Calculated results with some random noise added

Calculations on P_i migration in cubic carborundum (No. 216) (3C, q=+1, unpaired electrons: 2) with approximate r2SCAN (remark: If the spin changes on the way, to 0 unpaired electrons, the barrier in HSE06 could be as low as 2.20 eV) yield a migration barrier (in all three dimensions) of 2.55 eV. Calculations on the S–vacancy pair (S_Ge–V_Ge) in diamond-cubic germanium with approximate HSE06 yield a binding energy (positive if they attract) (S_Ge(+1) + v_Ge(-2) → S_Ge–v_Ge(-1)) of 1.97 eV. With approximate r2SCAN, we obtain for O_i migration in cubic cadmium(II) telluride (No. 216) (zinc-blende, q=0) a migration barrier (in all three dimensions) of 1.02 eV. With approximate HSE06, we obtain for a Nb–S defect pair (Nb_Hf–S_O) in baddeleyite-type hafnium(IV) oxide (remark: a level of Nb_Hf–S_O may be missing) a binding energy (positive if they attract) (Nb_Hf(+1) + S_O(0) → Nb_Hf–S_O(+1)) of 0.33 eV. With approximate HSE06, we obtain for O on As's site next to Te on As's site in zinc-blende AlAs (F-43m) (remark: the host may rearrange around O_As–Te_As(0)) a binding energy (positive if they attract) (between neutral defects) of 1.78 eV. With approximate HSE06, we obtain for a Cd–Ga defect pair (Cd_Ga–Ga_i) in α-gallium mononitride a binding energy (positive if they attract) (between neutral defects) of 3.35 eV. Calculations on a Mg–Zr defect pair (Mg_Al–Zr_Al) in α-aluminum(III) oxide (No. 167) with approximate HSE06 yield a transition level above valence band (-1/-2) of 7.38 eV. With approximate HSE06, we obtain for Al on Mg's site next to Na on Mg's site in MgO (Fm-3m) a binding energy (positive if they attract) (Al_Mg(+1) + Na_Mg(-1) → Al_Mg–Na_Mg(0)) of 0.12 eV.